Estimated by a model fitted to DFT

film of P-43m Cu3TaSe4(100) on F-43m GaP(100)
functional: ML-r2SCAN+rVV10
separation work: 1.08 J/m^2

film of Pm-3m SrMnO3(110) on Fm-3m CdF2(110)
functional: ML-r2SCAN+rVV10
separation work: 1.41 J/m^2

film of Pm-3m AuZn(110) on I-4 Ni3P(110)
functional: ML-r2SCAN+rVV10
separation work: 2.39 J/m^2

film of I41md NbP(101) on P-6m2 MoP(10-11)
functional: ML-r2SCAN+rVV10
separation work: 3.34 J/m^2

film of P4/mmm TiAl(110) on P41212 SiO2(100)
functional: ML-r2SCAN+rVV10
remark: this method failed a lab check: work of separation
separation work: 2.41 J/m^2

film of I41/amd YSi2(001) on P-3m1 MgAl2C2(0001)
functional: ML-r2SCAN+rVV10
remark: this method failed a lab check: work of separation
separation work: 1.48 J/m^2

Fm-3m ThSe(100) on C2/m TaAs2(20-1)
functional: ML-r2SCAN+rVV10
separation work: 2.01 J/m^2

film of Pm-3n Cr3Si(111) on P63/m Ba4Ta2O9(0001)
functional: ML-r2SCAN+rVV10
remark: this method failed a lab check: work of separation
separation work: 0.95 J/m^2

film of Pm-3m HoHg(110) on Fm-3m RbBr(100)
functional: ML-r2SCAN+rVV10
remark: this method failed a lab check: work of separation
separation work: 0.44 J/m^2

P63/mmc InSe(0001) on R-3m BaSiF6(11-20)
functional: ML-r2SCAN+rVV10
separation work: 0.2 J/m^2

film of R-3m Sr3V2O8(0001) on Fm-3m ZrO2(111)
functional: ML-r2SCAN+rVV10
separation work: 0.51 J/m^2

film of Cmcm ZrSi2(001) on P4/nmm LaSF(001)
functional: ML-r2SCAN+rVV10
remark: this method failed a lab check: work of separation
separation work: 0.95 J/m^2